# Predictions of a model fitted to DFT for possibly hypothetical materials (not simulated directly)

La₂TiNi₄Co₃ intermetallic [P-4m2]
functional: ML-DFT (r2SCAN)
mean ε2 over 800–2500 nm (interband only, no Drude term): 44.2

Ti₄ZnIr₃ intermetallic [P4/mmm]
functional: ML-DFT (r2SCAN)
mean ε2 over 800–2500 nm (interband only, no Drude term): 35.3

Ta₅Pt intermetallic [C2/m]
functional: ML-DFT (r2SCAN)
mean ε2 over 800–2500 nm (interband only, no Drude term): 56.6

Sr₃Pt₈Sn intermetallic [R3m]
functional: ML-DFT (r2SCAN)
mean ε2 over 800–2500 nm (interband only, no Drude term): 34.9

TiMn2 [P63/mmc]
functional: ML-DFT (r2SCAN)
mean ε2 over 800–2500 nm (interband only, no Drude term): 44.9

CoIrNbGe [F-43m]
functional: ML-DFT (r2SCAN)
mean ε2 over 800–2500 nm (interband only, no Drude term): 15.9

Sr₂Au₃Ga₄Ge (strontium gold gallium germanide) [P-4m2]
functional: ML-DFT (r2SCAN)
mean ε2 over 800–2500 nm (interband only, no Drude term): 42.1

Ca₂Ti₃Cu₂SiAu₆ [P1]
functional: ML-DFT (r2SCAN)
mean ε2 over 800–2500 nm (interband only, no Drude term): 36.8